Surrogate-model predictions

estimated HSE run on polar orthorhombic hafnium dioxide [Pca21, No. 29], defect pair of Zr replacing Hf and interstitial Li (Zr_Hf–Li_i) (remark: shallow levels aren't counted) finished: transition level above valence band (-1/-2) = 5.67 eV
surrogate HSE run on monoclinic ZrO2 [P21/c], In on Zr's site next to P on Zr's site (remark: shallow levels aren't counted) finished: transition level above valence band (-2/-4) = 5.06 eV
estimated HSE run on rutile titania, defect pair of As replacing Ti and Hf replacing Ti (AsTi–HfTi) (remark: shallow levels aren't counted) finished: transition level above valence band (+1/-1) = 2.76 eV
ML-predicted HSE run on alpha-Al2O3 [R-3c], Ga on Al's site next to interstitial Li (remark: shallow levels aren't counted) finished: transition level above valence band (+1/-1) = 6.64 eV
estimated HSE run on rocksalt magnesia, defect pair of Cu replacing Mg and interstitial N (Cu_Mg–N_i) (remark: shallow levels aren't counted) finished: transition level above valence band (+3/+2) = 0.53 eV
ML-predicted HSE run on rutile germanium oxide [P42/mnm, No. 136], defect pair of Si replacing Ge and Zn replacing Ge (SiGe–ZnGe) (remark: shallow levels aren't counted) finished: transition level above valence band (0/-1) = 0.88 eV
estimated HSE run on wurtzite zinc(II) oxide, defect pair of N replacing O and interstitial K (N_O–K_i) (remark: shallow levels aren't counted) finished: transition level above valence band (+4/+1) = 0.09 eV
ML-predicted HSE run on zincblende SiGe [F-43m, No. 216], defect pair of Ca replacing Si and H replacing Si (CaSi–HSi), ordered alloy (remark: shallow levels aren't counted) finished: transition level above valence band (-1/-2) = 0.56 eV
ML-estimated HSE run on cubic diamond (carbon), defect pair of a substitutional Au atom and interstitial Cu (Au_C–Cu_i) (remark: shallow levels aren't counted) finished: transition level above valence band (-1/-2) = 4.16 eV
estimated HSE run on wurtzite AlN [P63mc], Zn on Al's site next to interstitial Co (remark: shallow levels aren't counted) finished: transition level above valence band (+1/0) = 2.31 eV
surrogate HSE run on wurtzite gallium(III) nitride [P63mc, No. 186], defect pair of a vacant N site and interstitial C (Va_N–C_i) (remark: shallow levels aren't counted) finished: transition level above valence band (+2/+1) = 1.13 eV
estimated HSE run on ceria (CeO2) [Fm-3m], Ga on O's site next to P on Ce's site (remark: shallow levels aren't counted) finished: transition level above valence band (+4/+2) = 2.05 eV
ML-estimated HSE run on rhombohedral LaAlO3 [R-3c], P on Al's site next to P on O's site (remark: shallow levels aren't counted) finished: transition level above valence band (+1/-1) = 4.63 eV
ML-predicted HSE run on monoclinic gallia, defect pair of I replacing O and Mo replacing Ga (IO–MoGa) (remark: shallow levels aren't counted) finished: transition level above valence band (+3/+2) = 1.55 eV
surrogate HSE run on 2H-tungsten disulphide [P63/mmc, No. 194], defect pair of C replacing W and interstitial Li (C_W–Li_i) (remark: shallow levels aren't counted) finished: transition level above valence band (0/-1) = 0.36 eV
estimated HSE run on HfSiO4 (hafnium orthosilicate) [I41/amd, No. 141], defect pair of C replacing O and Cl replacing O (CO–ClO) (remark: shallow levels aren't counted) finished: transition level above valence band (+5/+4) = 1.8 eV